Formula & Symmetry & Case & Theory & Remark & Result \\
\hline
gallium-silicon-tellurium glass (8 at.% Ga, 52 at.% Si and 40 at.% Te) & - & - & ML-r2SCAN+rVV10 & a learned potential made the glass & formation energy per atom (E$_{form}$) 0.1 eV atom⁻¹ \\
RuTi$_{4}$Sc$_{6}$HfSe$_{15}$ & I4/mmm, no. 139 & - & ML-DFT-r2SCAN & - & ΔH$_{f}$ -1.6 eV atom⁻¹ \\
potassium yttrium selenide KYSe$_{2}$ & R-3m, no. 166 & - & ML-DFT-r2SCAN & - & isotopically pure average lattice thermal conductivity at room temperature (r2SCAN, BTE) 5 W/mK \\
interface of β-Ga$_{2}$O$_{3}$ with β-(Al$_{x}$Ga$_{1-x}$)$_{2}$O$_{3}$ (x = 0.125), coherently strained to (001)-oriented β-Al$_{0.5}$Ga$_{1.5}$O$_{3}$ & - & - & an ML model of a dielectric-dependent hybrid with spin–orbit coupling & this method failed a lab check & CBM of β-Al$_{0.25}$Ga$_{1.75}$O$_{3}$ relative to β-Ga$_{2}$O$_{3}$ 0.2 eV \\
strontium scandium fluoride SrScF$_{6}$ & R-3m, no. 166 & - & ML-DFT-r2SCAN & - & ΔH$_{f}$ -3.6 eV atom⁻¹ \\
hexagonal Ti(10-10)/cubic CdF$_{2}$(110) contact, fit 3 & - & - & ML-r2SCAN+rVV10 with HSE06 band edges & this method failed a lab check & electron Schottky barrier 0.0 eV \\
praseodymium aluminum borate (PrAl3(BO3)4) & R32 & - & ML-DFT-HSE06 & - & electronic part of the relative permittivity (ε$_{el}$) 3.1 \\
CoNi$_{2}$ intermetallic & C2/m, no. 12 & neutral vacancy on the Ni sublattice (VNi), Ni-rich & ML-DFT-r2SCAN & - & E$_{f}$ 1.6 eV \\